Estimates for ideal, clean interfaces

formula	functional	remark	ideal work of separation [J/m^2]
LaH2(111)/La2O2Te(101)	ML-r2SCAN+rVV10	this method failed a lab check: work of separation	0.68